# Properties predicted by machine learning for known or invented materials (not first-principles results)

When TaGaSeS3 (space group Pm) is calculated with ML-r2SCAN+rVV10, the shear modulus is 23 GPa.

When amorphous Zn75Si20Sb5 oxide is calculated with ML-r2SCAN+rVV10 (remark: a learned potential made the glass), the formation energy per atom is -1.9 eV per atom.

When Ag7H21PtN9F7 (space group P2_1/c) is calculated with ML-r2SCAN+rVV10, the effective hole mass is 2.2 m0.

When CdAl2S4 (space group I-4) is calculated with ML-r2SCAN, quasi-harmonic to first order, the mean linear thermal expansion coefficient at room temperature from r2SCAN is 7 ppm/K.

We ran ML-DFT-r2SCAN on Ba2PdCoIn4 (space group Amm2) and found that its compression modulus is 43 GPa.

We ran ML-HSE06 with spin–orbit coupling on InP/In0.625Al0.375P0.6875Sb0.3125 on InP(001) (remark: this method failed a lab check) and found that its conduction band discontinuity ΔEc (positive if higher in In0.625Al0.375P0.6875Sb0.3125) is 0.5 eV.

When the In0.25Ga0.75As0.6875Sb0.3125/Al0.25Ga0.75As0.8125P0.1875 interface on a (001) GaSb substrate is calculated with ML-HSE06 with spin–orbit coupling (remark: this method failed a lab check), the valence band discontinuity ΔEv (positive if higher in In0.25Ga0.75As0.6875Sb0.3125) is 0.2 eV.

We ran ML-DFT-r2SCAN on MnN2 (space group Fd-3m) and found that its estimated band gap is 0.0 eV.

We ran ML-DFT-r2SCAN on Zr2Si on ZnTe(001) and found that its specific interfacial energy is 0.4 J m⁻².

When Ba6Bi3SbO (space group P21/m) is calculated with ML-GW (G0W0 from r2SCAN), the estimated band gap is 1.3 eV.

We ran ML-HSE06 with spin–orbit coupling on the In0.1875Ga0.8125As0.6875Sb0.3125/InAs1−xPx (x = 0.9375) interface on a (001) In0.625Al0.375Sb substrate (remark: this method failed a lab check) and found that its valence band discontinuity ΔEv (positive if higher in In0.1875Ga0.8125As0.6875Sb0.3125) is 0.5 eV.

We ran ML-DFT-HSE06 on Cs3K2RbPo3 (space group Pmmm) and found that its estimated band gap is 2.2 eV.

When a (3-2-12)-oriented surface of La3Ni6Sn4Pd8 (space group R-3) is calculated with ML-DFT-r2SCAN, the E_vac − EF is 3.9 eV.

When amorphous As31S69 is calculated with ML-DFT-HSE06 (remark: a learned potential made the glass), the estimated Eg (without band tails) is 2.8 eV.

When a (100)-oriented surface of Ta21Ni19 (space group P4_2/n) is calculated with ML-DFT-r2SCAN, the E_surf is 2.8 J m⁻².

When a (210)-oriented surface of PdRhAl (space group Pnma) is calculated with ML-DFT-r2SCAN, the DFT-r2SCAN adsorption energy of atomic fluorine is -1.0 eV.

We ran ML-RPBE on the (311) surface of Ru2CuSi (space group Fm-3m) and found that its adsorption energy of atomic carbon at the GGA-RPBE level is 1.5 eV.

When a-Si-Al-Y-O (cation ratio Si:Al:Y = 54:30:16) is calculated with ML-r2SCAN+rVV10 (remark: a learned potential made the glass), the tensile modulus is 87 GPa.

We ran ML-r2SCAN+rVV10 on Sc2InGa3Si6Te12 (space group P-1) and found that its average lattice thermal conductivity κL at room temperature without isotope scattering (Boltzmann transport equation, r2SCAN) is 0.9 W/m·K.

When a neutral vacancy on the Na sublattice in NaPd2Se3 (space group P-3m1) (Na-rich conditions) is calculated with ML-r2SCAN+rVV10, the E_f is 2.7 eV.

When a-Al-Ta-Si-O (cation ratio Al:Ta:Si = 53:32:15) is calculated with ML-DFT-r2SCAN (remark: a learned potential made the glass), the formation energy per atom is -3.0 eV per atom.

When Ca4Pd4Si3 (space group C2/c) is calculated with ML-DFT-PBEsol, the resistivity ρ at 300 K is 58 uOhm cm.

When P21/m ZrS3(001) on I-43m Ca4Al6O13(100) is calculated with ML-r2SCAN+rVV10 (remark: this method failed a lab check), the work of separation is 0.3 J m⁻².

We ran ML-DFT-r2SCAN on BaCa8Mg4 (space group I4/mmm) and found that its ωp is 2.9 eV.